Q: What does ML-r²SCAN give for ScY2Zn2 intermetallic (R3m, #160)?
A: The avg. Im ε_inter for λ from 800 to 2500 nm is 31.8.

Task: estimate the ML-r²SCAN result for Ta5Zn9Pd (P1).
Answer: avg. Im ε_inter for λ from 800 to 2500 nm 44.8

Task: estimate the ML-r²SCAN result for CaAs2P (C2/m, #12).
Answer: avg. Im ε_inter for λ from 800 to 2500 nm 1.1

Q: What does ML-r²SCAN give for MgPtAl intermetallic (Pnma, #62)?
A: The avg. Im ε_inter for λ from 800 to 2500 nm is 44.8.

Q: What does ML-r²SCAN give for BaAu5Ga2 (Immm)?
A: The avg. Im ε_inter for λ from 800 to 2500 nm is 37.2.

Task: estimate the ML-r²SCAN result for Pt9Ag17Hg intermetallic (R3m, #160).
Answer: avg. Im ε_inter for λ from 800 to 2500 nm 37.4

Q: What does ML-r²SCAN give for the barium niobium cobalt oxide Ba4Nb6CoO18 (P3m1, #156)?
A: The avg. Im ε_inter for λ from 800 to 2500 nm is 4.3.

Q: What does ML-r²SCAN give for MgPdPt6 intermetallic (P4/mmm, #123)?
A: The avg. Im ε_inter for λ from 800 to 2500 nm is 63.3.